A neutral vacant oxygen site in Li₄Cu₃Ca₃Ir₂O₁₆ [C2, no. 5] was studied in ML-r²SCAN, where its total magnetic moment change ΔM upon vacancy formation equals 0.030 μB. A neutral Se vacancy in OsTeSe [P213] was studied in ML-r²SCAN, where its total magnetic moment change ΔM upon vacancy formation equals 0.005 μB. Within ML-r²SCAN, a neutral Co vacancy in La12Co5Ga [C2/m] is found to have a total magnetic moment change ΔM upon vacancy formation of 0.011 μB. Within ML-r²SCAN, a neutral Ag vacancy in KAgS2 [C2/m] is found to have a total magnetic moment change ΔM upon vacancy formation of 0.003 μB. A neutral vacant oxygen site in nickel orthosilicate [Fd3̄m, no. 227] was studied in ML-r²SCAN, where its total magnetic moment change ΔM upon vacancy formation equals 0.002 μB. A neutral vacant oxygen site in ordered Sr₀.₂₅Ba₀.₇₅O [Cmmm, no. 65] was studied in ML-r²SCAN, where its total magnetic moment change ΔM upon vacancy formation equals 0.010 μB. Within ML-r²SCAN, a neutral vacant nitrogen site in ordered Hf₀.₅Ti₀.₅N [R3̄m, no. 166] is found to have a total magnetic moment change ΔM upon vacancy formation of 0.002 μB. A neutral vacant titanium site in Ti₂Pd₂In [P4/mbm, no. 127] was studied in ML-r²SCAN, where its total magnetic moment change ΔM upon vacancy formation equals 0.008 μB.